Estimates from a network trained on simulations for real and hypothetical materials (not calculations)

crystal	symmetry	method	ωp [eV]
Ba8AgIn2	C2/m	ML-r²SCAN	1.3
WFe2P12	Pbcn	ML-r²SCAN	0.8
CsIn2Sn14Sb8As22	Immm	ML-r²SCAN	2.7
Mn3CoAs3	Pnma	ML-r²SCAN	2.4
La5AgPo6Te7	Immm	ML-r2SCAN+rVV10	4.5
PdAu2Zn3	P2_1/c	ML-r²SCAN	6.6
Au4Pd3Ag	R-3m	ML-r²SCAN	6.2
Hf6Zn5Ga	Immm	ML-r²SCAN	3.1